Calculated results with some random noise added

* β-Ga2O3, extra, interstitial H atom beside C in place of one O atom: approximate HSE06 (remark: C_O–H_i(+5) may not be converged; the host may rearrange around C_O–H_i(+5)) reaction energy gain for C_O(+4) + H_i(+1) → C_O–H_i(+5) -0.86 eV
* bixbyite In2O3 [Ia-3], interstitial F directly beside Zr on the In sublattice: approximate HSE06 (remark: F_i can rearrange into a lower defect) binding energy in the neutral charge state 2.48 eV